Surrogate-model predictions

ML-estimated r²SCAN+rVV10 run on rhombohedral Tl₂O (0001)/cubic BP (100) stack finished: work of separation = 0.46 J/m²
ML-estimated r²SCAN+rVV10 run on I4/mcm SrS2(112) on I4/mmm Sm2O2Te(103) finished: work of separation = 0.87 J/m²